{"compound": "Mg4GeSn", "space_group": "R-3m", "method": "ML-DFT-r2SCAN", "resistivity times mean free path [×10⁻¹⁶ Ω m²]": 187}
{"compound": "AuRh2Pd2IrAl6Zr6", "space_group": "P-6", "method": "ML-DFT-r2SCAN", "resistivity times mean free path [×10⁻¹⁶ Ω m²]": 25.6}